Surrogate-model predictions

formula	symmetry	case	theory	remark	result
m-HfO2	-	Cu_i-Mn_i pair	surrogate HSE06	shallow levels aren't counted	+6/+5 transition level relative to the CBM (downward) 4.52 eV
monoclinic ZrO2	P21/c	vacancy on the Zr sublattice adjacent to Sn substituting for Zr	surrogate HSE06	shallow levels aren't counted	charge transition level (0/-1) below the conduction band minimum 3.33 eV